Machine-learning estimates, not calculations

formula, symmetry, system, functional, remark, transition level above valence band (+3/+2) [eV]
hafnia (HfO2), "Pca21, #29", defect pair of a H interstitial defect and C incorporated on the Hf sublattice, ML-predicted HSE, shallow levels aren't counted, 0.6